README: all listed values are machine-learned estimates of what the stated method would give and should not be cited as calculations or measurements. Some random noise has been added.

In this work, the total neutral-cluster binding energy for the vacancy-centred Bi2SbV cluster in Si at the surrogate HSE06 level is 5.5 eV.
For one Au atom in place of a host Si atom as a nearest neighbour of Cd on the Si sublattice in SiGe, ordered as zinc blende (the real alloy is random), the binding energy (drop in energy from two distant neutral defects to one neutral pair) expected from surrogate HSE06 is 0.6 eV.
Density functional theory with surrogate HSE06 puts the binding energy (cost of moving the two defects far apart, all species neutral) for the H_i defect immediately neighbouring Ta at an interstitial site in silicon at 1.9 eV.
What does surrogate HSE06 give for the neutral-pair binding energy of the centre in HfZrO4 resulting from the capture of the Fe_i defect by a vacant O site? 1.9 eV.
Surrogate r2SCAN | the In_Si substitutional defect at the amorphous Ta0.9Nb0.1O2.5/Si(001) interface (remark: an idealized interface; a learned potential made the glass) | segregation energy per dopant atom | 0.1 eV
Within surrogate r2SCAN+rVV10, the relaxed work of separation for the Nb(110)-on-Ti-ended 211 MAX-type Ti2AlN(0001) interface carrying an amount of B equivalent to 1 ML (remark: this method has passed no lab check, and failed one on pairs that react) comes to 5.8 J/m2.
When a vacancy decorated with two Ga on adjacent substitutional sites in Ge (Fd-3m) with interstitial Ti attached is treated with surrogate HSE06, the capture energy (drop in energy on adding one neutral interstitial to the neutral cluster) is 2.3 eV.
Surrogate r2SCAN predicts the work of separation (relaxed, with the impurity staying on whichever surface gives the lower energy) for Ag(001) in contact with Ti-ended Mn5Si3-type Ti5Si3(0001) across an interface containing an amount of S equivalent to 0.83 ML (remark: not checked against measurements) to be about 0.7 J/m².
Property: pair dissociation energy (energy needed to split the neutral pair into isolated neutral defects); system: a complex of one As atom in place of a host O atom and Te at a site normally held by O at nearest-neighbour separation in quartz-type GeO2; surrogate HSE06 value: 1.03 eV.
Surrogate HSE06 | a complex of the As_C substitutional defect and the Mo_i defect at nearest-neighbour separation in diamond | neutral complex binding energy | 1.3 eV
Note on an extra N atom between lattice sites at an interface site in the Yb3Si5/Ge(001) stack (remark: an idealized interface): segregation energy (best interface site versus semiconductor bulk, negative values favour pile-up) with surrogate r2SCAN is about -2.9 eV.
In this work, the defect-pair binding energy (all species neutral, positive for attraction) for the nearest-neighbour configuration of Zr substituting for Si and a single Zr interstitial in SiO2 (P3221) at the surrogate HSE06 level is 2.2 eV.
The surrogate HSE06 number for the association energy (energy released on pairing, with all species neutral) of HfO2 (Pca21) with the Ag_i defect sitting right next to interstitial Hf is about 0.24 eV.
Modelling Ni(001) on Mg-ended cubic perovskite-type KMgF3(001) with 3.8e14 Si atoms per square centimetre where the two meet (remark: this method failed a lab check: a work of adhesion's change between two substrates) with surrogate r2SCAN+rVV10, one finds that the work of separation (relaxed separated slabs minus the joined interface, per unit area, with the impurity on its preferred side) is 0.6 J/m2.
